# Learned estimates of DFT results for materials that may not exist

ML-DFT (r2SCAN) predicts that Pt5AlSi (P4/mmm, no. 123) has a modulus of hydrostatic compression of 237 GPa.
ML-DFT (r2SCAN) predicts that Pd3Ga7 (C2/m, no. 12) has a K/μ of 2.58.